Estimates for ideal, clean interfaces

formula & method & remark & work of separation [J/m²] \\
\hline
MoP(10-11) [P-6m2]/CuAl(10-1) [C2/m] stack & ML-r²SCAN+rVV10 & - & 3.4 \\
ZnSe(100) [F-43m]/CaCN2(01-12) [R-3m] stack & ML-r²SCAN+rVV10 & - & 0.7 \\
V3B2(110) [P4/mbm]/MgTe(11-20) [P63mc] stack & ML-r²SCAN+rVV10 & this method failed a lab check: work of separation & 1.7 \\
RuSb2(110) [Pnnm]/NaBr(100) [Fm-3m] stack & ML-r²SCAN+rVV10 & - & 0.3 \\
V5Si3(100) [I4/mcm]/Ru(10-11) [P63/mmc] stack & ML-r²SCAN+rVV10 & - & 5.6 \\
Nb2C(100) [Pnma]/MgSiN2(010) [Pna21] stack & ML-r²SCAN+rVV10 & this method failed a lab check: work of separation & 2.4 \\
PbS(100) [Fm-3m]/NaF(100) [Fm-3m] stack & ML-r²SCAN+rVV10 & - & 0.3 \\
P63/mmc Pt2Si3(0001) on Pbam Ru5Si3(010) & ML-r²SCAN+rVV10 & - & 3.5 \\
P4/mmm NbRu(110) on Fm-3m PbS(100) & ML-r²SCAN+rVV10 & this method failed a lab check: work of separation & 2.4 \\
Ti2O3(0001) [R-3c]/NbAs2(10-1) [C2/m] stack & ML-r²SCAN+rVV10 & - & 1.9 \\
NbN(100) [Fm-3m]/Ni3Sn4(001) [C2/m] stack & ML-r²SCAN+rVV10 & - & 1.7 \\
Na(110) on TiB(101) (FeB structure) & ML-r²SCAN+rVV10 & this method has passed no lab check, and failed one on pairs that react & 1.3 \\
RuSe2(100) [Pa-3]/GeO2(110) [P42/mnm] stack & ML-r²SCAN+rVV10 & - & 0.9 \\
YAg(111) [Pm-3m]/Ni3C(01-12) [R-3c] stack & ML-r²SCAN+rVV10 & - & 4 \\
Au(001)/orthorhombic perovskite-structured NaTaO3(010) & ML-r²SCAN+rVV10 & this method failed a lab check: a work of adhesion's change between two substrates & 0.6 \\
Im-3m Cr(110) on Cmcm BaPd(010) & ML-r²SCAN+rVV10 & - & 1.8 \\
Pd2Ge(10-10) [P-62m]/ZrGe2(010) [Cmcm] stack & ML-r²SCAN+rVV10 & - & 2.9 \\
MgAu(111) [Pm-3m]/Au(111) [Fm-3m] stack & ML-r²SCAN+rVV10 & - & 2.2 \\
NiPS3(001) [C2/m]/GaN(11-20) [P63mc] stack & ML-r²SCAN+rVV10 & - & 0.4 \\
Pnma Pt3Ge2(100) on Im-3m Mo(110) & ML-r²SCAN+rVV10 & - & 4.1 \\
Sb(0001) on NbC(110) (rock salt structure) & ML-r²SCAN+rVV10 & this method has passed no lab check, and failed one on pairs that react & 1.4 \\
LaRh2(100) [Fd-3m]/TaAs(001) [I41md] stack & ML-r²SCAN+rVV10 & - & 3.9 \\
Sb(0001)/K-terminated cubic perovskite-structured KMgF3(001) & ML-r²SCAN+rVV10 & this method failed a lab check: a work of adhesion's change between two substrates & 0.2 \\
BaNiO3(10-10) [P63/mmc]/RbTmS2(10-14) [R-3m] stack & ML-r²SCAN+rVV10 & - & 0.6 \\
LiPd(0001) [P-6m2]/YNi2(111) [Fd-3m] stack & ML-r²SCAN+rVV10 & - & 3.2 \\
KI(100) [Fm-3m]/TbAsO4(110) [I41/amd] stack & ML-r²SCAN+rVV10 & - & 0.3 \\
Pm-3m FeNi3(100) on C2/m Nb2Se(001) & ML-r²SCAN+rVV10 & - & 2.6 \\
PdHg(110) [P4/mmm]/Ni2Si(101) [Pnma] stack & ML-r²SCAN+rVV10 & - & 2.9 \\
MgBr2(0001) [P-3m1]/CrGeTe3(0001) [R-3] stack & ML-r²SCAN+rVV10 & - & 0.2 \\
K(100) [Im-3m]/Pt(111) [Fm-3m] stack & ML-r²SCAN+rVV10 & - & 1.9 \\
P-3m1 Ta2C(01-11) on P63/mmc Ru(10-11) & ML-r²SCAN+rVV10 & - & 5.1 \\
SrO2(001) [I4/mmm]/CaMg2N2(0001) [P-3m1] stack & ML-r²SCAN+rVV10 & - & 0.7 \\